# Output of a DFT surrogate for possibly hypothetical materials

Within ML-r²SCAN, OsPb on amorphous HfO2 (remark: a learned potential made the glass) is found to have a work of adhesion Wad for rigid separation of 0.21 J/m².
a-ZrO2 with a TlCr metal gate was studied in ML-r²SCAN (remark: a learned potential made the glass), where its work of adhesion Wad for rigid separation equals 0.63 J/m².
IrW on amorphous HfO2 was studied in ML-r²SCAN (remark: a learned potential made the glass), where its work of adhesion Wad for rigid separation equals 2.88 J/m².
Within ML-r²SCAN, YTi on amorphous ZrO2 (remark: a learned potential made the glass) is found to have a work of adhesion Wad for rigid separation of 4.51 J/m².
Within ML-r²SCAN, a-HfO2 with a crystalline TaWN2 metal gate (remark: a learned potential made the glass) is found to have a work of adhesion Wad for rigid separation of 1.36 J/m².
a-HfO2 with a crystalline Mo3Ta metal gate was studied in ML-r²SCAN (remark: a learned potential made the glass), where its work of adhesion Wad for rigid separation equals 2.77 J/m².
Within ML-r²SCAN, a-Al2O3 with a crystalline BeCr metal gate (remark: a learned potential made the glass) is found to have a work of adhesion Wad for rigid separation of 2.57 J/m².
a-HfSiO4 with an AuCa metal gate was studied in ML-r²SCAN (remark: a learned potential made the glass), where its work of adhesion Wad for rigid separation equals 1.89 J/m².
Within ML-r²SCAN, a-ZrO2 with a crystalline Hf3YC4 metal gate (remark: a learned potential made the glass) is found to have a work of adhesion Wad for rigid separation of 4.18 J/m².
a-ZrO2 with a largely disordered Al3Cd metal gate, interfacial oxygen 2 nm⁻² was studied in ML-r²SCAN (remark: a learned potential made the glass), where its work of adhesion Wad for rigid separation equals 2.80 J/m².
crystalline Y3NbN4 on amorphous ZrO2 with 7 O/nm² between them was studied in ML-r²SCAN (remark: a learned potential made the glass), where its work of adhesion Wad for rigid separation equals 4.24 J/m².
Within ML-r²SCAN, Ru3Bi on amorphous HfSiO4 (remark: a learned potential made the glass) is found to have a work of adhesion Wad for rigid separation of 0.16 J/m².
Within ML-r²SCAN, crystalline Ir3Ni on amorphous ZrO2 with 7 O/nm² between them (remark: a learned potential made the glass) is found to have a work of adhesion Wad for rigid separation of 1.75 J/m².
crystalline C3PbN4 on amorphous Al2O3 was studied in ML-r²SCAN (remark: a learned potential made the glass), where its work of adhesion Wad for rigid separation equals 1.33 J/m².
Within ML-r²SCAN, Ni3Au on amorphous ZrO2 with 4.5 O/nm² between them (remark: a learned potential made the glass) is found to have a work of adhesion Wad for rigid separation of 2.40 J/m².
a-HfO2 with a crystalline IrVC2 metal gate, interfacial oxygen 7 nm⁻² was studied in ML-r²SCAN (remark: a learned potential made the glass), where its work of adhesion Wad for rigid separation equals 2.84 J/m².
Within ML-r²SCAN, a-SiO2 with an Ir3Al metal gate (remark: a learned potential made the glass) is found to have a work of adhesion Wad for rigid separation of 0.94 J/m².
a-ZrO2 with an YTl metal gate was studied in ML-r²SCAN (remark: a learned potential made the glass), where its work of adhesion Wad for rigid separation equals 3.15 J/m².
Within ML-r²SCAN, crystalline Lu3Rh on amorphous Al2O3 (remark: a learned potential made the glass) is found to have a work of adhesion Wad for rigid separation of 4.12 J/m².
a-SiO2 with a Re3Pd metal gate was studied in ML-r²SCAN (remark: a learned potential made the glass), where its work of adhesion Wad for rigid separation equals 0.71 J/m².
a-ZrO2 with a crystalline MoSc metal gate, interfacial oxygen 2 nm⁻² was studied in ML-r²SCAN (remark: a learned potential made the glass), where its work of adhesion Wad for rigid separation equals 4.59 J/m².
largely disordered W3Rh on amorphous Al2O3 with 4.5 O/nm² between them was studied in ML-r²SCAN (remark: a learned potential made the glass), where its work of adhesion Wad for rigid separation equals 2.16 J/m².
crystalline ScVN2 on amorphous SiO2 was studied in ML-r²SCAN (remark: a learned potential made the glass), where its work of adhesion Wad for rigid separation equals 0.95 J/m².
a-ZrO2 with a crystalline Mo3Ti metal gate, interfacial oxygen 2 nm⁻² was studied in ML-r²SCAN (remark: a learned potential made the glass), where its work of adhesion Wad for rigid separation equals 3.22 J/m².